Estimated by a model fitted to DFT

1. tetragonal Pd$_{4}$S(100)/fcc Ag(111) interface: estimated r2SCAN+rVV10 work of separation 2.9 J/m²
2. body-centered tetragonal In(101)/SnSe(111) [Cmcm] interface: estimated r2SCAN+rVV10 (remark: this method failed a lab check: work of separation) work of separation 0.6 J/m²
3. Pm-3m BaMoO3(111) on Pm-3m BaNbO3(100): estimated r2SCAN+rVV10 work of separation 2.5 J/m²
4. rhombohedral Sb(01$\bar{1}$5)/trigonal Te(10$\bar{1}$0) interface: estimated r2SCAN+rVV10 (remark: this method failed a lab check: work of separation) work of separation 0.3 J/m²
5. bcc Cr(100)/tetragonal AgYTe$_{2}$(100) interface: estimated r2SCAN+rVV10 (remark: this method failed a lab check: work of separation) work of separation 1.3 J/m²
6. pyrite-type CuS$_{2}$(110)/rhombohedral BiFeO$_{3}$(11$\bar{2}$0) interface: estimated r2SCAN+rVV10 (remark: this method failed a lab check: work of separation) work of separation 1.1 J/m²
7. monoclinic Ni$_{3}$Sn$_{4}$(100)/cubic YZn(100) interface: estimated r2SCAN+rVV10 work of separation 3.4 J/m²
8. bcc V(100)/α-Pt$_{2}$Si(101) interface: estimated r2SCAN+rVV10 work of separation 3.9 J/m²